Machine-learning estimates, not calculations

[surrogate HSE06] cubic BN, Al on B's site next to interstitial Co: neutral binding energy = 0.49 eV